Machine-learning estimates, not calculations

At the surrogate HSE06 level, the N_O-Na_i complex in cubic Sc2O3 [Ia-3] shows a charge-neutral pair binding energy of 3.83 eV.
At the ML-estimated HSE06 level, the nearest-neighbour configuration of one Cl atom in an interstitial position and C substituting for O in bixbyite In2O3 shows a binding energy of the pair in charge state +5 of -0.91 eV.
According to estimated HSE06, substitutional Sc on the Zr site as a nearest neighbour of the O-on-Zr substitution in monoclinic ZrO2 has a complex binding energy with E_F at mid-gap of 0.31 eV.
At the ML-HSE06 level, substitutional C on the O sublattice paired with Fe replacing an Al atom in sapphire (Al2O3) shows a complex binding energy, C_O(+4) + Fe_Al(+1) → C_O–Fe_Al(+5) of 1.41 eV.
At the estimated HSE06 level, a complex of Mg in place of one Ge atom and Sn in place of one Ge atom in diamond-cubic Ge [Fd-3m] shows a neutral complex dissociation energy of -0.1 eV.
According to estimated HSE06, Be at a site normally held by Si directly beside an extra Ni atom between lattice sites in 4H-SiC has a binding energy associated with Be_Si(-1) + Ni_i(0) → Be_Si–Ni_i(-1) of 2.06 eV.
According to ML-HSE06, zirconium in place of one gallium atom beside a S_N substitution in hexagonal GaN has a binding energy with the Fermi level at the conduction band's bottom of -0.73 eV.
At the ML-predicted HSE06 level, a complex of iron on the hafnium site and niobium in place of one hafnium atom in m-HfO2 shows a neutral binding energy of 2.94 eV.
According to ML-estimated HSE06, a complex of an extra, interstitial Co atom and an extra, interstitial H atom in diamond has an equilibrium binding energy at the conduction band's bottom of 1.15 eV.
At the surrogate HSE06 level, Ga on Zn's site next to interstitial Zn in wurtzite ZnO shows an energy lowering upon pairing, Ga_Zn(+1) + Zn_i(+2) → Ga_Zn–Zn_i(+3) of -1.06 eV.
At the ML-HSE06 level, the Sb-on-Ga substitution in the first coordination shell of a single Be interstitial in ZB GaAs shows a binding energy evaluated at mid-gap of -0.34 eV.
According to ML-estimated HSE06, substitutional Cd on the Mg site and one Zn atom in place of a host Mg atom on neighbouring sites in MgO [Fm-3m] has a binding energy for all-neutral constituents of 0.09 eV.
According to surrogate HSE06, a K_i interstitial paired with an extra, interstitial N atom in silicon has a pair binding energy (K_i(+1) + N_i(0) → K_i–N_i(+1)) of 0.66 eV.
At the ML-estimated HSE06 level, a complex of La replacing a B atom and substitutional N on the B sublattice in h-BN [P63/mmc] shows a neutral-state association energy of 1.46 eV.
At the estimated HSE06 level, Br on N's site next to Ge on Al's site in wurtzite AlN shows a binding energy evaluated at mid-gap of -1.33 eV.
At the estimated HSE06 level, the 1NN complex of Sn at a site normally held by Ga with a single N interstitial in InGaZnO4 [P2/m] (an ordered alloy) shows a binding energy (positive if they attract) (Sn_Ga(+1) + N_i(+1) → Sn_Ga–N_i(+2)) of -0.6 eV.
According to ML-estimated HSE06, a complex of Ti substituting for Ga and an extra, interstitial Li atom in beta-Ga2O3 has a pair binding energy (Ti_Ga(+1) + Li_i(+1) → Ti_Ga–Li_i(+2)) of -0.38 eV.
According to surrogate HSE06, C on N's site next to Zr on Si's site in β-Si3N4 [P63/m] has an equilibrium binding energy at the conduction band's bottom of -1.65 eV.
According to ML-predicted HSE06, the 1NN complex of Na substituting for Ca with one Co atom in an interstitial position in cubic CaF2 has a binding energy for E_F pinned at the conduction band's bottom of -0.23 eV.
At the estimated HSE06 level, the first-neighbour pair formed by Mg at a site normally held by Zr and the Li-on-Hf substitution in Hf0.5Zr0.5O2 in hafnia's polar orthorhombic form, with Hf and Zr in alternate (001) planes shows an equilibrium binding energy at mid-gap of -0.76 eV.
According to ML-estimated HSE06, a complex of P on the La site and an extra, interstitial N atom in hexagonal La2O3 has a pair binding energy (P_La(-3) + N_i(-1) → P_La–N_i(-4)) of 0.48 eV.
According to ML-estimated HSE06, P on O's site next to a vacancy of O in fluorite CeO2 has a binding energy of the neutral pair of 1.62 eV.
At the ML-estimated HSE06 level, a nearest-neighbor pair of Ti on the Ge site and Be on the Ge site in α-quartz GeO2 [P3121] shows a pair binding energy at total charge 0 of 0.46 eV.
At the ML-estimated HSE06 level, Be occupying one Si site and C substituting for Si side by side in α-quartz SiO2 shows a binding energy (positive if they attract) (between neutral defects) of 1.17 eV.